Surrogate-model predictions for known or invented materials

[ML-DFT-r2SCAN] Pd solute in Rh at 750 K: grain boundary segregation free energy = -0.24 eV
[an ML model of the study of adsorption in HSE06+D4 (starting from r²SCAN's structures)] monoclinic InTaO4(011) slab (P2/c): ΔE_ads(CO) at the HSE06-D4 level = -0.66 eV
[an ML model of the study of adsorption in HSE06 (starting from r²SCAN's structures)] orthorhombic CdBi2Ta2O9(210) slab (Pca21): OH adsorption energy (HSE06) = 1.43 eV
[an ML model of the study of a defect (r²SCAN, against HSE06's band edges)] cubic AlN (F-43m), substitutional Pd impurity at the Al site (Pd_Al) (remark: further charges may be stable): formation energy of the defect with the Fermi level at mid-gap, under growth conditions that favour it = 6.00 eV